Predictions of a model fitted to DFT for known or invented materials (not simulated directly).

Within ML-r2SCAN, Hf15AlGa2Sb9 (P-3m1, no. 164) is found to have a cohesive energy with SOC of 5.12 eV atom⁻¹. Within ML-r2SCAN, Ba14Sr6Pt3 (Pm-3m, no. 221) is found to have a cohesive energy with SOC of 2.60 eV atom⁻¹. MgAl2Sn2 (P4/mbm, no. 127) was studied in ML-r2SCAN, where its cohesive energy with SOC equals 2.82 eV atom⁻¹. Within ML-r2SCAN, PuThCr2B8 (Amm2) is found to have a cohesive energy with SOC of 6.04 eV atom⁻¹. Within ML-r2SCAN, HfTi2Nb2CuMo (Fm-3m, no. 225) is found to have a cohesive energy with SOC of 5.36 eV atom⁻¹. PdPt12Zn3 (P4/mmm) was studied in ML-r2SCAN, where its cohesive energy with SOC equals 4.66 eV atom⁻¹. Within ML-r2SCAN, Mg4HfPt5 (P4/mmm, no. 123) is found to have a cohesive energy with SOC of 4.78 eV atom⁻¹. Within ML-r2SCAN, WIr4Pb (I4/mmm) is found to have a cohesive energy with SOC of 6.00 eV atom⁻¹.